Machine-learning estimates, not calculations

rutile GeO2 (P42/mnm), first-neighbour pair formed by the N-on-O substitution and a single Mg atom replacing Ge by ML-estimated HSE06 (remark: shallow levels aren't counted) → transition level above valence band (0/-1) 1.53 eV
bixbyite In2O3 (Ia-3), S on O's site next to interstitial F by ML-HSE06 (remark: shallow levels aren't counted) → ε(+3/+1) referenced to the valence band edge 1.04 eV
monoclinic HfO2 (P21/c), Ba at a Hf site next to La substituting for Hf by estimated HSE06 → energy lowering upon pairing, Ba_Hf(-2) + La_Hf(-1) → Ba_Hf–La_Hf(-3) -0.08 eV
zinc-blende GaP (F-43m), Al_Ga-Cl_P complex by ML-estimated HSE06 → Fermi-level-dependent binding energy at the conduction band's bottom 0.33 eV
C (Fd-3m), Sn at a C site beside Si in place of one C atom by ML-estimated HSE06 (remark: shallow levels aren't counted) → energy of the +2/+1 transition above the valence band top 0.2 eV
β-Si3N4, complex of sodium on the silicon site and a P_Si substitution by estimated HSE06 (remark: shallow levels aren't counted) → (-2/-4) level measured from the valence band maximum 5.34 eV
rhombohedral LaAlO3 (R-3c), complex of B at an Al site and substitutional In on the Al sublattice by estimated HSE06 (remark: shallow levels aren't counted) → thermodynamic charge transition level (+1/0) from the valence band 0.59 eV
α-Al2O3, substitutional Li on the Al sublattice paired with an extra, interstitial Li atom by ML-estimated HSE06 → complex binding energy for total charge +1 0.79 eV